These calculated values have been blurred a little, so none is exact.

Approximate r2SCAN meta-GGA puts the free energy of segregation to grain boundaries for rhodium in tungsten at 500 K at -1.69 eV.
Note that the approximate HSE06 hybrid DFT binding energy (positive if they attract) (between neutral defects) for the (Ca$_{\mathrm{La}}$–F$_{\mathrm{O}}$) defect complex in rhombohedral AlLaO$_{3}$ is about 5.0 eV.
Note on sillenite Bi$_{12}$GeO$_{20}$(100) with a tetragonal Pd$_{4}$Se(001) overlayer (remark: this method failed a lab check: a barrier's change between two metals on one substrate): electron barrier with approximate r2SCAN+rVV10 with HSE06 band edges is about 1.51 eV.
Using approximate r2SCAN meta-GGA, we find that the lowest energy found relative to the nearest pair (charge 0, 3.56 Å apart) for Ge on C's site next to Sn on C's site in C (Fd-3m) (remark: Ge_C–Sn_C(0) may not be converged) is -3.32 eV.
The predicted activation energy of diffusion for vacancy-assisted diffusion of substitutional Mg on W sites in bcc W, using approximate r2SCAN meta-GGA, is 5.33 eV.
